Estimates for ideal, clean interfaces

Task: estimate the estimated r2SCAN+rVV10 result for a monoclinic TaSe₃(001)/cubic FeCo(110) junction.
Answer: work of separation 1.98 J/m²

Q: What does estimated r2SCAN+rVV10 give for R-3m NaTlO2(10-14) on Fm-3m K2SnCl6(110)?
A: The work of separation is 0.23 J/m².

Task: estimate the estimated r2SCAN+rVV10 result for a cubic Cu(100)/cubic Nb(100) junction.
Answer: work of separation 3.42 J/m²

Q: What does estimated r2SCAN+rVV10 give for Ti₂N(110) with a Sc(0001) overlayer (remark: this method has passed no lab check, and failed one on pairs that react)?
A: The work of separation is 2.77 J/m².

Q: What does estimated r2SCAN+rVV10 give for a cubic HfRu(100)/cubic SrCl₂(110) junction (remark: this method failed a lab check: work of separation)?
A: The work of separation is 0.95 J/m².

Q: What does estimated r2SCAN+rVV10 give for Fm-3m TbAs(100) on Fm-3m Ca(100)?
A: The work of separation is 1.81 J/m².

Q: What does estimated r2SCAN+rVV10 give for a cubic MgCu₂(111)/monoclinic MoO₂(100) junction?
A: The work of separation is 1.94 J/m².

Task: estimate the estimated r2SCAN+rVV10 result for a monoclinic MoO₂(101̄)/cubic YMg(111) junction.
Answer: work of separation 3.67 J/m²